Estimated by a model fitted to DFT

Calculations on the Sc-O pair (Sc_Hf–O_i) in ordered Hf0.5Zr0.5O2 (Pc, No. 7) (ordered arrangement of the alloy atoms) with estimated HSE06 (remark: shallow levels aren't counted) yield a transition level above valence band (+1/-1) of 1.23 eV.

With estimated HSE06, we obtain for Li on Ge's site next to Na on Ge's site in α-quartz GeO2 (P3121) (remark: shallow levels aren't counted) a transition level above valence band (-1/-2) of 2.68 eV.

With surrogate HSE06, we obtain for the vacancy-K pair (V_Al–K_i) in wurtzite AlN (remark: shallow levels aren't counted) a transition level above valence band (+1/0) of 1.18 eV.

With ML-estimated HSE06, we obtain for the Cl-P pair (Cl_O–P_O) in wurtzite BeO (P63mc, No. 186) (remark: shallow levels aren't counted) a transition level above valence band (0/-2) of 8.75 eV.

Calculations on the vacancy-Ni pair (V_O–Ni_i) in wurtzite ZnO with ML-estimated HSE06 (remark: shallow levels aren't counted) yield a transition level above valence band (+2/+1) of 1.24 eV.

With surrogate HSE06, we obtain for Fe on Zr's site next to W on Zr's site in monoclinic ZrO2 (P21/c) (remark: shallow levels aren't counted) a transition level above valence band (-2/-3) of 5.13 eV.

With surrogate HSE06, we obtain for Cd on Hf's site next to K on Hf's site in monoclinic HfO2 (P21/c) (remark: shallow levels aren't counted) a transition level above valence band (-1/-2) of 1.41 eV.

With ML-HSE06, we obtain for the Cl-O pair (Cl_C–O_C) in 4H-SiC (P63mc, No. 186) (remark: shallow levels aren't counted) a transition level above valence band (+1/0) of 2.56 eV.